{"compound": "C19H10O3", "space_group": "#2", "system": "C_i diffusion, ion charge: 4, path: the easiest", "method": "ML-HSE06 on a learned potential's paths", "migration energy ΔEm [eV]": 0.86}
{"compound": "Cu2PdAsSe4", "space_group": "I-4", "system": "As migration by the interstitial mechanism, path: the easiest", "method": "ML-r2SCAN+rVV10 on a learned potential's paths", "migration energy ΔEm [eV]": 0.43}
{"compound": "cubic magnesium nitride", "system": "V_N migration, ion charge: -3, path: the easiest", "method": "ML-HSE06 on a learned potential's paths", "migration energy ΔEm [eV]": 2.28}
{"compound": "V2Bi3S4O10F7", "space_group": "#15", "system": "Vac_F migration, ion charge: -1, path: the easiest", "method": "ML-r2SCAN+rVV10 on a learned potential's paths", "migration energy ΔEm [eV]": 0.65}
{"compound": "YSr2Ag4", "space_group": "Immm", "system": "Ag migration by the interstitial mechanism, path: the easiest", "method": "ML-r2SCAN on a learned potential's paths", "migration energy ΔEm [eV]": 0.23}
{"compound": "Cd4SSe3", "space_group": "#215", "system": "Cd_i diffusion, ion charge: 2, path: the easiest", "method": "ML-r2SCAN+rVV10 on a learned potential's paths", "migration energy ΔEm [eV]": 0.51}
{"compound": "MnRhSn", "space_group": "#194", "system": "V_Rh migration, path: the easiest", "method": "ML-r2SCAN on a learned potential's paths", "migration energy ΔEm [eV]": 1.44}
{"compound": "Mg3In2Sn", "space_group": "#65", "system": "V_Mg migration, path: the easiest", "method": "ML-r2SCAN on a learned potential's paths", "migration energy ΔEm [eV]": 0.52}
{"compound": "CsAlTiO4", "space_group": "#44", "system": "V_O migration, ion charge: -2, path: the easiest", "method": "ML-HSE06 on a learned potential's paths", "migration energy ΔEm [eV]": 0.63}
{"compound": "FeWO4", "space_group": "P-1", "system": "Fe migration by the vacancy mechanism, charge: 2, path: the easiest", "method": "ML-r2SCAN on a learned potential's paths", "migration energy ΔEm [eV]": 1.24}
{"compound": "Cu3SbSe4", "space_group": "#121", "system": "Cu_i diffusion, path: the easiest", "method": "ML-r2SCAN on a learned potential's paths", "migration energy ΔEm [eV]": 0.18}
{"compound": "ZnMo2O4", "space_group": "Ima2", "system": "O migration by the vacancy mechanism, path: the easiest", "method": "ML-r2SCAN on a learned potential's paths", "migration energy ΔEm [eV]": 1.22}
{"compound": "CeAl2Zn4SbSe4", "space_group": "#1", "system": "Sb_i diffusion, ion charge: 2, path: the easiest", "method": "ML-HSE06 on a learned potential's paths", "migration energy ΔEm [eV]": 0.57}
{"compound": "Tl2InTaS5", "space_group": "Pc", "system": "In migration by the vacancy mechanism, charge: 2, path: the easiest", "method": "ML-r2SCAN+rVV10 on a learned potential's paths", "migration energy ΔEm [eV]": 0.98}
{"compound": "CsRbPbBr4", "space_group": "#107", "system": "V_Br migration, ion charge: -1, path: the easiest", "method": "ML-HSE06 on a learned potential's paths", "migration energy ΔEm [eV]": 0.34}
{"compound": "CaZnSe2", "space_group": "#160", "system": "Se_i diffusion, path: the easiest", "method": "ML-r2SCAN+rVV10 on a learned potential's paths", "migration energy ΔEm [eV]": 0.40}